Note: every value here is a machine-learned estimate of the named method's result; none was calculated or measured. Some random noise has been added.

The table lists the ML-predicted HSE06 binding energy (cost of moving the two defects far apart, all species neutral) for one Cr atom in an interstitial position immediately neighbouring one Nb atom in place of a host Ge atom in SiGe, ordered as zinc blende (the real alloy is random) as 2.23 eV.
ML-predicted HSE06 predicts the pair stabilization energy (energy saved by combining two neutral defects into a neutral complex) for the nearest-neighbour configuration of Ru on the Si sublattice and the Cu-on-Ge substitution in SiGe to be about 0.7 eV.
The binding energy (cost of moving the two defects far apart, all species neutral) that ML-predicted HSE06 assigns to Co at an interstitial site and P on the Ge sublattice on neighbouring sites in SiGe is about 0.9 eV.
Within the ML-predicted HSE06 approximation, the interstitial binding energy (relative to the existing neutral cluster and a distant neutral interstitial, positive if bound) for germanium containing the O interstitial attached to the vacancy-centred SnV cluster takes the value about 1.49 eV.
Entry for the first-neighbour pair formed by a substitutional Br atom and the Bi_Si substitutional defect in Si: ML-predicted HSE06 neutral-pair binding energy = 1.4 eV.
The trapping energy (energy released when the neutral cluster binds one more neutral interstitial) for the defect in Ge made by adding one Al atom in an interstitial position to a vacant site bordered by two C in substitutional positions, according to ML-predicted HSE06, is 6.6 eV.
Based on ML-predicted HSE06, the neutral-interstitial binding energy for Ge (Fd-3m) containing interstitial N attached to a vacancy with three P on neighbouring lattice sites is estimated at 2.57 eV.
For an interstitial Au atom next to a single Li interstitial in Si (Fd-3m) (remark: all defects neutral), ML-predicted HSE06 gives the defect-defect binding energy as 0.59 eV.
System: the Cl_i defect and the O-on-Ge substitution side by side in Ge (Fd-3m); functional: ML-predicted HSE06; neutral-pair binding energy: about 2.1 eV.
At the ML-predicted HSE06 level, the capture energy (drop in energy on adding one neutral interstitial to the neutral cluster) for Ge containing the Mn_i defect attached to a cluster of four Mg substituted next to a vacancy is about 2.6 eV.
For a dopant-vacancy complex of composition C4V in silicon with one O atom in an interstitial position attached, the interstitial binding energy (relative to the existing neutral cluster and a distant neutral interstitial, positive if bound) expected from ML-predicted HSE06 is 0.15 eV.
Checked the ML-predicted HSE06 defect binding energy (pair and separate parts all uncharged, positive means bound) for a pair of adjacent defects in silicon comprising an extra F atom between lattice sites and interstitial S and got about 1.2 eV.
The table lists the ML-predicted HSE06 pair binding strength (energy by which the neutral pair lies below its separate neutral constituents) for S occupying one Si site in the first coordination shell of La at a site normally held by Si in SiGe, ordered as zinc blende (the real alloy is random) as 1.57 eV.
We consider a defect pair in germanium with Se at a site normally held by Ge next to a single Mo interstitial, for which the ML-predicted HSE06 pair binding strength (energy by which the neutral pair lies below its separate neutral constituents) is 1.1 eV.
